Estimates for ideal, clean interfaces

Crystal & Theory & Remark & Work of separation [J/m²] \\
\hline
δ-Ni$_{2}$Si(100)/chalcopyrite MgGeP$_{2}$(001) interface & ML-estimated r2SCAN+rVV10 & this method failed a lab check: work of separation & 2.65 \\